β-Ga2O3(-201) contacted by HfMo2 | ML-r2SCAN with HSE06 band edges (remark: this method failed a lab check) | electron barrier -0.10 eV
Cu5ScS4 (No. 71), F-on-S substitution | ML-r2SCAN with HSE06 band edges (remark: further charges may be stable) | transition level above valence band (0/-1) 1.21 eV
orthorhombic Sr2GeSe4(100) grown on orthorhombic BiVO4(010) | ML-r2SCAN+rVV10 (remark: this method failed a lab check) | work of separation 0.57 J/m²
Al0.25Ga0.75As0.9375P0.0625/Cd0.125Mg0.875Se heterojunction (substrate: InP(001)) | ML-HSE06 with spin–orbit coupling (remark: this method failed a lab check) | hole barrier from the first layer into the second 1.67 eV
Cu (copper) (No. 213), cobalt dissolved at low concentration | ML-DFT (r2SCAN) | heat of solution from its element 0.50 eV
LaLiF6 (No. 45) | ML-DFT (r2SCAN) | shear modulus 15.9 GPa
Mn3Te2Cl4 (No. 14) | ML-DFT (r2SCAN) | electronic permittivity by r2SCAN 6.57
LaLuSi2Se6 (R3), Al on Si's site | an ML model of the study of a defect (r2SCAN, against HSE06's band edges) (remark: further charges may be stable) | defect's formation energy in mid-gap, under the growth that favours it 0.55 eV